Predictions of a model fitted to DFT.

- triclinic Be3GePN5 in P1, no. 1: ML-r²SCAN, quasi-harmonic to first order mean linear thermal expansion at 300 K by r2SCAN 4 10⁻⁶/K
- LiAmO2 in Pnma, (001) surface: ML-DFT-r2SCAN work function 3.6 eV
- (100) monoclinic Sn3In15RaSb9Te4 surface in P2/c, no. 13: ML-r²SCAN+rVV10 surface energy 0.5 J/m2
- film of zinc diphosphide (001) (P4_32_12) on SnSb2Te4(0001) (R-3m): ML-r²SCAN+rVV10 with HSE06 band edges valence offset (film less substrate) -0.4 eV